{"compound": "Pt3Ru gate on HfO2", "method": "ML-r2SCAN", "remark": "a learned potential made the glass", "unrelaxed work of adhesion [J/m²]": 1.6}
{"compound": "Dy5Ge3C", "space_group": "P63/mcm, hexagonal", "method": "ML-r2SCAN", "ρ(300 K) [μΩ·cm]": 208}
{"compound": "BaCaGeS4", "space_group": "P21/m", "system": "Ba migration by the interstitial mechanism, charge: 1, path: the easiest", "method": "ML-HSE06 on a learned potential's paths", "Em [eV]": 0.6}
{"compound": "(010)-oriented VSbO5 surface", "space_group": "P21/c, monoclinic", "method": "ML-r2SCAN", "specific surface energy [J/m²]": 0.7}